These calculated values have been blurred a little, so none is exact

ordered Hf0.5Zr0.5O2 (#7), nearest-neighbor Ga_{Hf}–La_{Zr} pair, long-range-ordered alloy by approximate hybrid DFT (HSE06) (remark: the host may rearrange around Ga_Hf–La_Zr(0)) → trap level E_t − E_v (0/2−) 1.39 eV
ferroelectric orthorhombic HfO2, nearest-neighbor Al_{Hf}–Ta_{Hf} pair by approximate hybrid DFT (HSE06) (remark: some electrons of Al_Hf–Ta_Hf(-6) may be the host's own; Al_Hf–Ta_Hf(-6) may not be converged; some electrons of Al_Hf–Ta_Hf(-8) may be the host's own; Al_Hf–Ta_Hf(-8) may not be converged) → trap level E_t − E_v (6−/8−) 6.05 eV
α-Al2O3 (R-3c), Hf on Al's site next to Mg on Al's site by approximate hybrid DFT (HSE06) → binding energy (energy released on pairing) for (Hf_{Al}-Mg_{Al}) (q = -2) from Hf_{Al} (q = -1) + Mg_{Al} (q = -1) 0.06 eV
wurtzite GaN (P63mc), Al on Ga's site next to S on N's site by approximate hybrid DFT (HSE06) → binding energy (energy released on pairing) for E_F at midgap -0.17 eV
monoclinic ZrO2 (#14), Fe diffusing interstitially, q = +3, unpaired electrons: 3 by approximate DFT (r2SCAN) (remark: If the spin changes on the way, to 5 unpaired electrons, the barrier in r2SCAN could be as low as 2.87 eV; If the spin changes on the way, to 5 unpaired electrons, the barrier in HSE06 could be as low as 2.59 eV) → barrier to migration in the [1 0 1] direction 3.4 eV